Estimates, from a fitted model

ML-estimated band gap [eV]
Cs2SiS9F2, 2.90
ZnP2Se2S4, 2.36
RbTaS3, 1.05
YAuO3, 2.48
Al0.77In0.23As0.82Sb0.18 [F-43m], 1.74
TiGaTe3, 0.29
C0.2Pd0.8O2, 1.21
Sr3Er2(AsS4)4 [Pbcn], 2.27
Cu2Hg10GeS5O20, 2.61
Cs6V2.3Nb1.7S25, 1.57
RbAgF2 [C2/c], 3.93
BaAl2S4, 5.01
Zn0.05Cd0.95O, 2.55
Ni3PO5F, 4.55
As2Cu5O10, 2.63
RuCuO2, 1.11
Pb0.92Cu0.08I2, 2.21
Mg0.86Mn0.14Cr2O4, 2.95
RbAg2AlS3, 2.68
Yb6PbW4O22, 4.03
Sr0.54S0.85Ga0.46As0.15, 2.23
Cd0.8Ca0.2O, 2.68
Ca0.98KSc0.02Cl2.25Br0.75, 6.73
K2Lu1.5Gd0.5As2Se9 [Pnma], 1.61
K0.92Cs0.08PrS2, 3.55
NaPS2O7, 6.12
Rb3Nb9(TeO8)4, 3.34
MnSe2O4, 3.52
ClGa2GdO4, 4.60
K0.42Sb1.7Bi0.3Se3 [R-3m], 0.80
Mg0.35Mn0.65GeN2, 2.69
Hg9S6I7Br, 2.20